Approximate values from a learned model for possibly hypothetical materials (not simulated directly).

compound & symmetry & system & theory & remark & result \\
\hline
Ba3YSb3 & C2/c & neutral Y vacancy, Y-rich & ML-r2SCAN+rVV10 & - & defect formation energy 4.2 eV \\
P-62m TaN(11-20) on P3121 GeO2(10-10), fit 2 & - & - & ML-r2SCAN+rVV10 with HSE06 band edges & this method failed a lab check & electron barrier 1.7 eV \\
Mg$_{2}$TeS & P3m1 & S$_{i}$ & ML-DFT-HSE06 & further charges may be stable & transition level above valence band (+1/0) 0.3 eV \\
monoclinic KTi2O5 & P21/m & - & ML-DFT-PBEsol & - & bulk modulus 54 GPa \\
Ba$_{2}$PbB$_{6}$O$_{12}$ & Fdd2 & - & ML-DFT-HSE06 & - & predicted band gap 5.8 eV \\
crystalline W$_{3}$Nb on amorphous Al$_{2}$O$_{3}$ & - & - & ML-DFT-r2SCAN & a learned potential made the glass; this method failed a lab check & effective work function 4.2 eV \\
K$_{3}$CrO$_{4}$F & P$\bar{4}$3m & - & ML-DFT-r2SCAN & without LO-TO splitting & top optical phonon 912 cm-1 \\
VCoRhPd & P4mm & - & ML-DFT-r2SCAN & - & predicted band gap 0.0 eV \\
KGaTe$_{2}$ & I$\bar{4}$2d & - & ML-DFT-r2SCAN & - & mean lattice thermal conductivity with one isotope of each element at 300 K by the Boltzmann equation in r2SCAN 0.5 W/(m K) \\
amorphous Hf87Al8K5 oxide & - & - & ML-DFT-r2SCAN & a learned potential made the glass & static dielectric constant 18 \\
MgZr12Sc3N10 & Cmmm & - & ML-DFT-r2SCAN & - & shear modulus 103 GPa \\
57.7Ta$_{2}$O$_{5}$-27.6HfO$_{2}$-9.8SrO-4.9Lu$_{2}$O$_{3}$ glass (mol%) & - & - & ML-r2SCAN+rVV10 & a learned potential made the glass & formation energy -3.2 eV/atom \\